Estimates for ideal, clean interfaces

CuAu(001)/PdGe(101) was studied in ML-r2SCAN+rVV10, where its work of separation equals 2.99 J m-2.